monoclinic Mg4CuPt (space group C2/m); ML-DFT (r2SCAN); P-wave velocity V_P: 4.5 km/s
orthorhombic TiTaC4 (space group Immm); ML-DFT (r2SCAN); P-wave velocity V_P: 8.0 km/s
trigonal Co2Ag4Rh2S7O7 (space group P3); ML-DFT (r2SCAN); P-wave velocity V_P: 4.1 km/s
Sr2LaInSe4 (space group P2/m); ML-r²SCAN+rVV10; P-wave velocity V_P: 3.9 km/s
orthorhombic MgGa5 (space group Cmmm); ML-DFT (r2SCAN); P-wave velocity V_P: 3.5 km/s
Ti2Mn5Al7GaIr (space group P4/mmm); ML-DFT (r2SCAN); P-wave velocity V_P: 5.9 km/s
Ca3Si6Pd6PtRh2 (space group P-3m1); ML-DFT (r2SCAN); P-wave velocity V_P: 5.2 km/s
monoclinic Y3Ni2Au2 (space group C2/m); ML-DFT (r2SCAN); P-wave velocity V_P: 3.8 km/s
rhombohedral BiAmO3 (space group R3c); ML-r²SCAN+U; P-wave velocity V_P: 3.3 km/s
tetragonal BaCuY (space group P4/mbm); ML-r²SCAN+rVV10; P-wave velocity V_P: 2.8 km/s
orthorhombic Ba2Rh2Cu (space group Immm); ML-DFT (r2SCAN); P-wave velocity V_P: 3.3 km/s
triclinic C10H10Br4OSe (space group P-1); ML-r²SCAN+rVV10; P-wave velocity V_P: 2.8 km/s
monoclinic KMo5S8 (space group Cm); ML-DFT (r2SCAN); P-wave velocity V_P: 5.0 km/s
hexagonal Y3Ir2PtGa3 (space group P-62m); ML-DFT (r2SCAN); P-wave velocity V_P: 4.1 km/s
orthorhombic Mg4Nb2AlRh (space group Cmcm); ML-DFT (r2SCAN); P-wave velocity V_P: 5.7 km/s
YCoGe5 (space group P4/mmm); ML-DFT (r2SCAN); P-wave velocity V_P: 4.7 km/s